Rough figures, taken from calculations and perturbed at random

* wurtzite AlN, N vacancy next to a single B atom replacing Al: approximate HSE06 (remark: B_Al–v_N can rearrange into a lower defect) binding energy (positive if they attract) (B_Al(0) + v_N(0) → B_Al–v_N(0)) 0.82 eV
* monoclinic HfO2 (space group P21/c), complex of W substituting for Hf and Zr on the Hf sublattice at nearest-neighbour separation: approximate HSE06 binding energy with the Fermi level at mid-gap 0.17 eV
* β-Ga2O3 (space group C2/m), nearest-neighbor pair of a Li interstitial and S in place of one O atom: approximate HSE06 +3/+1 level, VBM-referenced 0.7 eV
* α-Al2O3, nearest-neighbor pair of a V_Al vacancy and Cl on the O site: approximate HSE06 (remark: Cl_O–v_Al(+3) can rearrange into a lower defect; Cl_O–v_Al(+2) can rearrange into a lower defect; Cl_O–v_Al can rearrange into a lower defect) +3/+2 level relative to the VBM -0.12 eV